Estimated by a model fitted to DFT

CuAlTe$_2$ (110) with a Tc (10$\bar{1}$0) overlayer was studied in ML-r²SCAN+rVV10 (remark: this method failed a lab check: work of separation), where its work of separation equals 2.11 J/m^2. Within ML-r²SCAN+rVV10, I4/mcm Ir3Si(110) on Pm-3m MgPd(111) is found to have a work of separation of 3.53 J/m^2. InSb (110) with a Ga$_3$PO$_7$ (11$\bar{2}$0) overlayer was studied in ML-r²SCAN+rVV10, where its work of separation equals 1.53 J/m^2. SrCl$_2$ (110) with an YGe (010) overlayer was studied in ML-r²SCAN+rVV10 (remark: this method failed a lab check: work of separation), where its work of separation equals 0.64 J/m^2. Zr$_3$AlN (001) with a Sn (101) overlayer was studied in ML-r²SCAN+rVV10, where its work of separation equals 2.44 J/m^2. Fd-3m LaNi2(111) on Cmcm HfSi2(010) was studied in ML-r²SCAN+rVV10, where its work of separation equals 3.21 J/m^2. Within ML-r²SCAN+rVV10, RbNdO$_2$ (10$\bar{1}$4) with a PdSi (101) overlayer (remark: this method failed a lab check: work of separation) is found to have a work of separation of 0.9 J/m^2. Sb (0001) on Mo$_2$N (101) (anti-anatase structure) was studied in ML-r²SCAN+rVV10 (remark: this method has passed no lab check, and failed one on pairs that react), where its work of separation equals 1.49 J/m^2. Nb$_2$Se (001) with a FeB (210) overlayer was studied in ML-r²SCAN+rVV10, where its work of separation equals 1.77 J/m^2. P4/mmm SrNb4O6(001) on P63/mmc LiO(10-12) was studied in ML-r²SCAN+rVV10 (remark: this method failed a lab check: work of separation), where its work of separation equals 1.53 J/m^2. Ag$_2$F (10$\bar{1}$0) with a SrGa$_4$ (112) overlayer was studied in ML-r²SCAN+rVV10, where its work of separation equals 1.67 J/m^2. Be (0001) with a LaNi$_2$ (111) overlayer was studied in ML-r²SCAN+rVV10, where its work of separation equals 2.65 J/m^2.